* Al$_{3}$BHo$_{2}$Si [R3m, #160]: ML-HSEsol volume 18 Å³ per atom
* Cu2WS4 [I-42m], interstitial S: ML-DD-RSH-CAM (remark: further charges may be stable) transition level below conduction band (+1/0) 2.4 eV